| crystal | space group | system | functional | remark | result |
|---|---|---|---|---|---|
| YLiOSe | P4/nmm | Ho atom occupying an Y lattice site, in the growth that favours it most | ML-r²SCAN with HSE06 band edges | further charges may be stable | formation energy with Fermi level in mid gap 0.04 eV |
| Nb₃SBr₉O₂ | P2/m | - | ML-r²SCAN+rVV10 | - | hole mass 5.2 m_e |